These calculated values have been blurred a little, so none is exact

Task: estimate the approximate HSE06 result for the complex formed by strontium replacing hafnium and strontium replacing hafnium (SrHf–SrHf) in orthorhombic HfO2 (Pca21).
Answer: binding energy (positive if they attract) (Sr_Hf(-2) + Sr_Hf(-2) → Sr_Hf–Sr_Hf(-4)) -0.38 eV

Q: What does approximate HSE06 give for the complex formed by arsenic replacing nitrogen and phosphorus replacing nitrogen (AsN–PN) in wurtzite GaN?
A: The binding energy (positive if they attract) (As_N(0) + P_N(0) → As_N–P_N(0)) is 0.02 eV.

Task: estimate the approximate HSE06 result for Al on Si's site next to F on O's site in α-quartz SiO2 (P3221).
Answer: binding energy (positive if they attract) (Fermi level at the conduction band's bottom) -0.8 eV